Ca2Sm2O5 (space group P-1) was studied in ML-HSE06 hybrid DFT, where its electronic permittivity equals 3.60.
tetragonal CsGaGe4Se10 (space group I-4) was studied in ML-r2SCAN meta-GGA, where its electronic permittivity by r2SCAN equals 4.74.
Within ML-HSE06 hybrid DFT, BaSnF6 (space group R-3m) is found to have an electronic permittivity of 2.24.
monoclinic GdMn(SO4)(OH) (space group P21/c) was studied in ML-HSE06 hybrid DFT, where its electronic permittivity equals 3.15.